ML-r2SCAN+rVV10 gives the (110) surface of Ag1 Te8 Ti4 (F-43m, #216) an E_surf of 0.45 J m⁻². ML-r2SCAN+rVV10 gives amorphous Y46Si41Zr13 oxide (remark: a learned potential made the glass) an energy of formation ΔEf of -3.49 eV atom⁻¹. ML-r2SCAN+U+rVV10 and HSE06 predicts that Be1 Cr2 F12 O4 S2 (P-1, #2) has an ion-clamped dielectric constant of 2.18. ML-DFT-PBEsol predicts that As5 Cu4 Zr2 (I4/mmm, #139) has a modulus of elasticity in shear of 52 GPa. ML-r2SCAN+rVV10 predicts that amorphous Zr55Co37Al8 oxide (remark: a learned potential made the glass) has an energy of formation ΔEf of -3.08 eV atom⁻¹. ML-DFT-r2SCAN gives glassy Ga0.88Mg0.12Ox (remark: a learned potential made the glass) a predicted gap with tail states of 3.15 eV. ML-DFT-r2SCAN gives an Y3Hf gate on amorphous ZrO2, with 4.5 interfacial O atoms per nm² (remark: a learned potential made the glass; this method failed a lab check) a metal gate effective work function of 3.50 eV. ML-r2SCAN+rVV10 gives P4 Ru3 (Pm, #6) a ΔHf of -0.61 eV atom⁻¹. ML-DFT-HSE06 gives Ac1 Rb1 Se4 Si1 (P2_1/m, #11) a predicted energy band gap of 3.11 eV. ML-DFT-r2SCAN gives Fe3Ir2 (C2/m) a ρ(300 K) of 33.3 uOhm cm. ML-DFT-r2SCAN gives Ba1 Cu1 In1 S3 (Cmcm, #63) a modulus of elasticity in shear of 28.1 GPa. ML-r2SCAN+rVV10 gives Mg(0001)/Li3PO4(010) (remark: this method failed a lab check) a work of separation of 0.33 J m⁻². ML-r2SCAN+rVV10 gives glassy Al0.77Zr0.16Ta0.07Ox (remark: a learned potential made the glass) a density of 4.14 g cm⁻³. ML-DFT-r2SCAN gives the (510) surface of Cu1 Ge3 Y3 (C2/m, #12) an E_ads(H) from r2SCAN of -0.75 eV. ML-DFT-r2SCAN gives a crystalline Zr gate on amorphous HfSiO4, with 7 interfacial O atoms per nm² (remark: a learned potential made the glass) an unrelaxed work of adhesion of 1.93 J m⁻². ML-r2SCAN+rVV10 gives Bi1 Gd1 Te1 (P4/nmm, #129) a modulus of elasticity in shear of 34.5 GPa. ML-DFT-HSE06 predicts that glassy Sr0.52Si0.35Ta0.13Ox (remark: a learned potential made the glass) has a predicted gap with tail states of 5.20 eV. ML-DFT-r2SCAN predicts that Th2N2Se (P-3m1) (at 300 K) has a lattice thermal conductivity without isotope scattering of 17.1 W/m·K. ML-DFT-r2SCAN predicts that Au1 Mg1 Sr1 (P4/nmm, #129) has a modulus of elasticity in shear of 15.2 GPa. ML-r2SCAN+rVV10 predicts that Na3Si2Sb3Ir2Se9O3 (C2/c) has a modulus of elasticity in shear of 21.5 GPa. ML-r2SCAN+U predicts that the (100) surface of LiH2C5O4 (P-1, #2) (from the bulk band edges) has an E_vac − E_VBM of 6.54 eV. ML-r2SCAN+rVV10 with HSE06 band edges predicts that MgF2(110) on a SrTiO3(110) substrate has a valence-band edge of the film above that of the substrate of -3.12 eV. ML-r2SCAN+rVV10 predicts that AgYW2O8 (C2/c) has a modulus of elasticity in shear of 45.1 GPa. ML-r2SCAN+U+rVV10 gives Ba1 Ni2 O3 (C2/m, #12) a ΔHf of -1.68 eV atom⁻¹. ML-r2SCAN+rVV10 with HSE06 band edges gives Ba2BiSbO6(10-14) on a SrGd2O4(100) substrate (remark: 4f levels left out) a valence-band edge of the film above that of the substrate of 0.85 eV. ML-r2SCAN, from the Fermi surface predicts that Ge3 P5 Te10 (P-1, #2) has a mean intraband plasma frequency of 1.44 eV. ML-DFT-r2SCAN gives the (110) surface of Ag5 La2 Y1 (I4/mmm, #139) an E_vac − EF of 3.19 eV. ML-r2SCAN+rVV10 predicts that Ba2 Br5 K1 (P2_1/c, #14) (remark: without LO-TO splitting) has a highest optical phonon frequency at Γ of 150 cm^-1. ML-DFT-r2SCAN gives glassy niobium zirconium tantalum oxynitride (Nb0.5Zr0.44Ta0.06O1.001N0.853) (remark: a learned potential made the glass) an εs of 30.2. ML-DFT-r2SCAN predicts that Cu1 S3 Sm1 Sr1 (R-3m, #166) (at 300 K) has a lattice thermal conductivity without isotope scattering of 2.68 W/m·K. ML-r2SCAN+rVV10 with HSE06 band edges gives the HfGe2(010)/CdF2(110) interface (remark: this method failed a lab check) an electron injection barrier of 0.02 eV. ML-r2SCAN+rVV10 with HSE06 band edges gives the Ag(111)/MgTe2O5(010) interface (remark: this method failed a lab check) an electron injection barrier of 1.20 eV.